Surrogate-model predictions

formula; system; functional; remark; (-/2-) charge transition level above the VBM [eV]
monoclinic HfO₂; carbon interstitial defect next to a chromium interstitial defect; surrogate HSE06; shallow levels aren't counted; 4.4